A fitted model's guesses for possibly hypothetical materials:

compound & symmetry & method & electronic contribution to the polarizability [Å³ per formula unit] \\
\hline
rhombohedral As$_{14}$Be$_3$Cd$_3$Fe$_2$Sn$_6$Te$_2$ & R3m, #160 & ML-HSE06 & 85 \\
tetragonal GeNi$_2$O$_6$Zr & I4mm, #107 & ML-HSE06 & 13.1 \\
orthorhombic Ba$_3$CaSe$_4$ & Cmmm, #65 & ML-r2SCAN and r2SCAN+rVV10 & 36.5 \\
orthorhombic InLaSe$_3$ & Pnma, #62 & ML-HSE06 & 21.8 \\